Estimates for ideal, clean interfaces

## Ta-terminated TaN(10$\bar{1}$2) (tungsten carbide type)–Rh(111) interface
estimated r²SCAN+rVV10 results
remark: this method has passed no lab check, and failed one on pairs that react
ideal work of separation (W$_{sep}$): 5.22 J m-2

## BaSnO$_{3}$(110) (Pm$\bar{3}$m) with a TaSi$_{2}$(0001) (P6$_{4}$22) overlayer
estimated r²SCAN+rVV10 results
remark: this method failed a lab check: work of separation
separation work: 2.6 J m-2

## YbHg(100) (Pm$\bar{3}$m) with a HfN(100) (Fm$\bar{3}$m) overlayer
estimated r²SCAN+rVV10 results
separation work: 1.8 J m-2

## CuInSe$_{2}$(110) (I$\bar{4}$2d) with a Cd(0001) (P6$_{3}$/mmc) overlayer
estimated r²SCAN+rVV10 results
remark: this method failed a lab check: work of separation
separation work: 0.58 J m-2